Y0.5Bi0.5InO3–KTa0.5Nb0.5O3 heterointerface grown on AgNbO3(001) by an ML model of a dielectric-dependent hybrid+SOC (remark: this method failed a lab check) => valence band discontinuity ΔEv (positive if higher in the first layer) 0.95 eV
β-(Al0.375Ga0.625)2O3–β-Al0.75In0.25GaO3 heterointerface grown on β-Al0.5In0.25Ga1.25O3(010) by an ML model of a dielectric-dependent hybrid+SOC (remark: this method failed a lab check) => valence band discontinuity ΔEv (positive if higher in the first layer) 0.01 eV
sodium niobate–Ba0.5Sr0.5TiO3 heterointerface grown on SrTiO3(001) by an ML model of a dielectric-dependent hybrid+SOC (remark: this method failed a lab check) => valence band discontinuity ΔEv (positive if higher in the first layer) -0.43 eV
lead metagermanate–silver tantalate heterointerface grown on KTaO3(001) by an ML model of a dielectric-dependent hybrid+SOC (remark: this method failed a lab check) => valence band discontinuity ΔEv (positive if higher in the first layer) 0.27 eV
β-(Al0.75Ga0.25)2O3–β-Al0.75In0.5Ga0.75O3 heterointerface grown on β-Al0.75Ga1.25O3(010) by an ML model of a dielectric-dependent hybrid+SOC (remark: this method failed a lab check) => valence band discontinuity ΔEv (positive if higher in the first layer) -0.24 eV
β-Al0.5Ga1.5O3/β-Al1.25In0.5Ga0.25O3 on β-Ga2O3(−201) by an ML model of a dielectric-dependent hybrid+SOC (remark: this method failed a lab check) => valence band discontinuity ΔEv (positive if higher in the first layer) -0.13 eV
β-AlIn0.25Ga0.75O3–β-Al1.25In0.25Ga0.5O3 heterointerface grown on β-Al0.75Ga1.25O3(001) by an ML model of a dielectric-dependent hybrid+SOC (remark: this method failed a lab check) => valence band discontinuity ΔEv (positive if higher in the first layer) 0.08 eV
Ba0.5Pb0.5TiO3–lead titanate heterointerface grown on PbSnO3(001) by an ML model of a dielectric-dependent hybrid+SOC (remark: this method failed a lab check) => valence band discontinuity ΔEv (positive if higher in the first layer) -0.31 eV
bismuth scandate–yttrium indium oxide heterointerface grown on K0.5Ag0.5NbO3(001) by an ML model of a dielectric-dependent hybrid+SOC (remark: this method failed a lab check) => valence band discontinuity ΔEv (positive if higher in the first layer) 0.73 eV
K0.5Ag0.5NbO3–Ba0.5Pb0.5TiO3 heterointerface grown on NaSbO3(001) by an ML model of a dielectric-dependent hybrid+SOC (remark: this method failed a lab check) => valence band discontinuity ΔEv (positive if higher in the first layer) -0.56 eV
β-Al0.25In0.5Ga1.25O3–β-(Al0.75In0.25)2O3 heterointerface grown on β-Ga2O3(001) by an ML model of a dielectric-dependent hybrid+SOC (remark: this method failed a lab check) => valence band discontinuity ΔEv (positive if higher in the first layer) 0.46 eV
Sr0.5Ca0.5TiO3–Sr0.5Pb0.5HfO3 heterointerface grown on KSbO3(001) by an ML model of a dielectric-dependent hybrid+SOC (remark: this method failed a lab check) => valence band discontinuity ΔEv (positive if higher in the first layer) -0.64 eV
K0.5Na0.5NbO3–Ba0.5Ca0.5TiO3 heterointerface grown on NdGaO3(001) by an ML model of a dielectric-dependent hybrid+SOC (remark: this method failed a lab check) => valence band discontinuity ΔEv (positive if higher in the first layer) -0.27 eV
β-(Al0.75In0.25)2O3–β-Al0.75In0.25GaO3 heterointerface grown on β-Ga2O3(001) by an ML model of a dielectric-dependent hybrid+SOC (remark: this method failed a lab check) => valence band discontinuity ΔEv (positive if higher in the first layer) -0.24 eV
KTaO3/PbSn0.25Ti0.75O3 on Ca0.5Pb0.5HfO3(001) by an ML model of a dielectric-dependent hybrid+SOC (remark: this method failed a lab check) => valence band discontinuity ΔEv (positive if higher in the first layer) -0.85 eV
yttrium indium oxide–AgTa0.5Nb0.5O3 heterointerface grown on Ba0.5Sr0.5TiO3(001) by an ML model of a dielectric-dependent hybrid+SOC (remark: this method failed a lab check) => valence band discontinuity ΔEv (positive if higher in the first layer) -0.58 eV
K0.5Na0.5Nb0.5Sb0.5O3–potassium tantalate heterointerface grown on SrTiO3(001) by an ML model of a dielectric-dependent hybrid+SOC (remark: this method failed a lab check) => valence band discontinuity ΔEv (positive if higher in the first layer) -0.27 eV
Ba0.5Pb0.5Hf0.75Ti0.25O3–lead titanate heterointerface grown on PbTiO3(001) by an ML model of a dielectric-dependent hybrid+SOC (remark: this method failed a lab check) => valence band discontinuity ΔEv (positive if higher in the first layer) -0.40 eV
SrHf0.75Ti0.25O3–Ba0.5Pb0.5ZrO3 heterointerface grown on Ba0.5Pb0.5SnO3(001) by an ML model of a dielectric-dependent hybrid+SOC (remark: this method failed a lab check) => valence band discontinuity ΔEv (positive if higher in the first layer) -0.74 eV
KNbO3/KTa0.5Sb0.5O3 on LaAl0.25Sc0.75O3(001) by an ML model of a dielectric-dependent hybrid+SOC (remark: this method failed a lab check) => valence band discontinuity ΔEv (positive if higher in the first layer) 0.54 eV
YGa0.75Sc0.25O3–LaAl0.75Ga0.25O3 heterointerface grown on YGa0.75Sc0.25O3(001) by an ML model of a dielectric-dependent hybrid+SOC (remark: this method failed a lab check) => valence band discontinuity ΔEv (positive if higher in the first layer) -0.16 eV
PbZr0.75Ti0.25O3–PbZr0.25Sn0.75O3 heterointerface grown on PbZr0.75Ti0.25O3(001) by an ML model of a dielectric-dependent hybrid+SOC (remark: this method failed a lab check) => valence band discontinuity ΔEv (positive if higher in the first layer) 0.26 eV
β-Al0.5In0.25Ga1.25O3–β-(Al0.75Ga0.25)2O3 heterointerface grown on β-Ga2O3(010) by an ML model of a dielectric-dependent hybrid+SOC (remark: this method failed a lab check) => valence band discontinuity ΔEv (positive if higher in the first layer) 0.23 eV
SrSn0.25Ti0.75O3–silver niobate heterointerface grown on La0.5Y0.5AlO3(001) by an ML model of a dielectric-dependent hybrid+SOC (remark: this method failed a lab check) => valence band discontinuity ΔEv (positive if higher in the first layer) -1.15 eV
β-Al0.75In0.25GaO3–β-Al0.75In0.5Ga0.75O3 heterointerface grown on β-Ga2O3(010) by an ML model of a dielectric-dependent hybrid+SOC (remark: this method failed a lab check) => valence band discontinuity ΔEv (positive if higher in the first layer) -0.03 eV
β-Ga2O3–β-(Al0.625Ga0.375)2O3 heterointerface grown on β-Ga2O3(001) by an ML model of a dielectric-dependent hybrid+SOC (remark: this method failed a lab check) => valence band discontinuity ΔEv (positive if higher in the first layer) 0.19 eV
BiAl0.25Sc0.75O3–strontium stannate heterointerface grown on BaTiO3(001) by an ML model of a dielectric-dependent hybrid+SOC (remark: this method failed a lab check) => valence band discontinuity ΔEv (positive if higher in the first layer) 1.55 eV
potassium tantalate–LaAl0.5Ga0.5O3 heterointerface grown on NdScO3(001) by an ML model of a dielectric-dependent hybrid+SOC (remark: this method failed a lab check) => valence band discontinuity ΔEv (positive if higher in the first layer) -0.13 eV
barium titanate–KTa0.5Nb0.5O3 heterointerface grown on KNbO3(001) by an ML model of a dielectric-dependent hybrid+SOC (remark: this method failed a lab check) => valence band discontinuity ΔEv (positive if higher in the first layer) 0.28 eV
Ba0.5Pb0.5Hf0.75Ti0.25O3–K0.5Na0.5Ta0.25Nb0.75O3 heterointerface grown on SrTiO3(001) by an ML model of a dielectric-dependent hybrid+SOC (remark: this method failed a lab check) => valence band discontinuity ΔEv (positive if higher in the first layer) 0.87 eV
β-In0.25Ga1.75O3/β-Al1.25In0.25Ga0.5O3 on β-Al0.75Ga1.25O3(010) by an ML model of a dielectric-dependent hybrid+SOC (remark: this method failed a lab check) => valence band discontinuity ΔEv (positive if higher in the first layer) 0.13 eV
BaTiO3/PbHfO3 on Sr0.5Ca0.5Hf0.25Sn0.75O3(001) by an ML model of a dielectric-dependent hybrid+SOC (remark: this method failed a lab check) => valence band discontinuity ΔEv (positive if higher in the first layer) -0.56 eV